Neural-network predictions (not first-principles results)

Within ML-r2SCAN+U, CuPt3O8 (R-3m) is found to have a charge-current spin polarization P<sub>j</sub> of -65 %.